Task: estimate the ML-r2SCAN+rVV10 with HSE06 band edges result for Fm-3m TiN(100) on Fd-3m ZnGa2O4(110), fit 4 (remark: this method failed a lab check).
Answer: electron barrier 0.5 eV

Task: estimate the ML-DFT-r2SCAN result for the (001) surface of AlNOF4 in Pmmn.
Answer: ionization potential 8.2 eV

Task: estimate the ML-r2SCAN+rVV10 result for amorphous Hf55Zr29Si9Y7 oxide (remark: a learned potential made the glass).
Answer: formation energy -3.7 eV/atom

Q: What does ML-DFT-r2SCAN give for a CaZr gate electrode on a-SiO2 (remark: a learned potential made the glass)?
A: The unrelaxed work of separation is 2.8 J/m².

Q: What does ML-DFT-r2SCAN give for the NbV3Ga4Ag8(20-1) surface in Cm, monoclinic?
A: The work function is 4.3 eV.

Q: What does ML-DFT-r2SCAN give for Sc2NbN3 in P-6m2, hexagonal?
A: The bulk modulus is 255 GPa.

Task: estimate the ML-DFT-r2SCAN result for CaTiAg2Sn2 in I-42d.
Answer: shear modulus 32 GPa

Q: What does ML-r2SCAN+rVV10 with HSE06 band edges give for the CoF2 (100) (P4_2/mnm)/La2O3 (0001) (P-3m1) heterojunction?
A: The valence offset (film less substrate) is -0.2 eV.

Q: What does ML-r2SCAN+rVV10 with HSE06 band edges give for Nb (110) on a KBr (110) (rock salt structure) substrate?
A: The electron barrier is 1.3 eV.

Q: What does ML-DFT-r2SCAN give for Sr3Ga7Sn4Pt3 in Im-3m, cubic?
A: The predicted band gap is 0.0 eV.

Task: estimate the ML-DFT-r2SCAN result for Gd5Si3N in P63/mcm.
Answer: bulk modulus 80 GPa

Q: What does ML-DFT-r2SCAN give for the SrNd2Rh3Si9(310) surface in Fmm2, orthorhombic?
A: The work function is 4.0 eV.

Q: What does ML-r2SCAN+rVV10 give for P4/mbm Nb3Si2(110) on R-3 CaPtF6(01-12) (remark: this method failed a lab check)?
A: The work of separation is 4.4 J/m².

Task: estimate the ML-DFT-r2SCAN result for the (21-31) surface of BaSc21Ni2Ge4B6 in P-6m2.
Answer: work function 3.1 eV

Task: estimate the ML-DFT-r2SCAN result for ZnIn2Sn in P4/mmm, tetragonal.
Answer: formation energy 0.1 eV per atom

Task: estimate the ML-DFT-r2SCAN result for Cu2CdTiS4 in I-4, tetragonal.
Answer: predicted band gap 1.0 eV

Q: What does ML-DD-r2SCANH with spin-orbit coupling give for SrGa2Te4 in Cccm, orthorhombic?
A: The predicted band gap is 1.2 eV.

Task: estimate the ML-DFT-r2SCAN result for B2SbP in P-4m2, tetragonal (remark: without LO-TO splitting).
Answer: highest zone-center phonon frequency 741 cm⁻¹

Q: What does ML-DFT-r2SCAN give for Zr3Ta2Zn3N3 in P-6m2, hexagonal?
A: The mean linear thermal expansion at 300 K is 8 ppm/K.

Q: What does ML-r2SCAN with HSE06's shift give for melt-quenched amorphous Zr21.5Si9.3Sr3.8O65.4 (remark: a learned potential made the glass; this method failed a lab check)?
A: The predicted Tauc gap is 5.4 eV.

Q: What does ML-DFT-r2SCAN give for La2Ga2Ge3 in C2/m?
A: The bulk modulus is 67 GPa.

Task: estimate the ML-DFT-r2SCAN result for MgCuPd4 in C2/m, monoclinic.
Answer: plasma frequency 5.2 eV

Q: What does ML-r2SCAN+rVV10 with HSE06 band edges give for the Bi2Ti4O11 (100) (C2/c)/CuAlSe2 (101) (I-42d) heterojunction?
A: The valence offset (film less substrate) is -2.2 eV.

Task: estimate the ML-DFT-HSE06 result for melt-quenched amorphous Mg16Si13.8Y13.4O42.5N14.2 (remark: a learned potential made the glass).
Answer: predicted gap with tail states 4.1 eV